Estimates, from a fitted model

# ML-estimated band gap [electron volts]; ML-estimated Young's modulus [GPa]
RbCl0.98Br0.02 is 8.2 19.4
Ti0.95Dy0.05IrSb is 1.8 164
Sn0.8Ge0.2PbS3 is 1.6 41.9
Ba2Ni(OCl)6 is 3.0 37.3
Bi2Se2.26Te0.74 is 0.26 50
Cl9Mg2Na5 is 7.5 32.8
BiSe0.97S0.03I is 1.3 28.5
Ca0.95Ba0.05RuO3 is 0.50 180
O5Rb4W is 3.9 39.5
S15Sb2Tb8 is 2.1 85
HgNaS3Y is 2.9 53
Ba2.92Ca0.08Sr2Ge2N6 is 2.1 81
Nd2O11Zr4 is 4.7 204
CsCe2CuSe3.71O0.29 is 1.5 48.0
AgAlBeBi4S9 is 1.3 55
CdGa4Sb4Se is 0.80 72
Er2I9Rb3 is 3.5 16.6
LiBa0.8Sr0.2PO4 is 7.5 90
Bi3O9TeY is 2.7 117
Cd2Sn2AsSb2.55S0.45 is 0.27 48.9
Ba2O8PtSbSc is 2.4 152
C4F12N2O8Se4Zn is 4.8 23.3
BN0.4As0.6 (F-43m) is 1.5 359
GeRbS4Sc is 2.6 37.8
Ba2F2S9Ti4 is 1.2 73
Sr0.6Ba0.4S is 4.0 75
K3P7S4O15 is 5.6 28.9
K0.9Li0.1Nb3O8 (Cmcm) is 3.6 119
Ga2O9Sr3W is 3.5 183
Ca0.94Sr0.06FeSeO is 1.8 75
Cu2ZnSn0.11Ge0.89S4 (I-4) is 2.1 91
K2Nb6O31S6Zn is 3.3 76